Predictions of a model fitted to DFT for possibly hypothetical materials

Zn$_2$Fe(BF$_4$)$_2$F$_6$ [R-3] was studied in ML-DD-RSH-CAM with spin-orbit coupling, where its predicted band gap equals 5.85 eV.
Within ML-DFT-r2SCAN, NaCuIn$_4$ [Cmcm] is found to have a G-modulus of 20.7 GPa.
Within ML-r2SCAN+rVV10, BaAgScSe$_3$ [Pnma] (remark: without LO-TO splitting) is found to have a highest optical phonon frequency at Γ of 246 cm^-1.
Within ML-DFT-r2SCAN, Nb$_3$MoSe$_6$ [C2/c] is found to have a predicted band gap of 0.00 eV.
CoAsS [P2$_1$3] was studied in ML-DFT-r2SCAN, where its effective mass of electrons equals 3.1 mₑ.
The Sb$_\text{Ge}$ defect in ZnIn$_2$GeAs$_4$ [I-42m] was studied in ML-r2SCAN+rVV10 with HSE06 band edges (remark: further charges may be stable), where its (0/1+) charge transition level above the VBM equals 0.61 eV.
Sc3Pt3Al2 [P63/mcm] was studied in ML-DFT-r2SCAN, where its predicted band gap equals 0.00 eV.
Vacancy-mediated Te self-diffusion in Bi$_2$Te$_3$ [R-3m] (ion charge: -2, path: the easiest) was studied in ML-r2SCAN+rVV10 on a learned potential's paths, where its activation energy for migration equals 1.16 eV.
Within ML-r2SCAN+rVV10, Mg$_4$PO$_5$ [C2/m] is found to have an effective mass of electrons of 0.83 mₑ.
Within ML-r2SCAN, quasi-harmonic to first order, CsZn2C12 [Cm] is found to have a mean linear thermal expansion coefficient at 300 K from r2SCAN of 11.3 ppm/K.
Fm-3m SnTe(100) on I-42d CuAlTe2(110) was studied in ML-r2SCAN+rVV10 with HSE06 band edges, where its VBM of SnTe relative to CuAlTe$_2$ equals 0.62 eV.
Within ML-DFT-r2SCAN, Ti$_3$SnO$_8$ [Cmmm] is found to have a predicted band gap of 2.20 eV.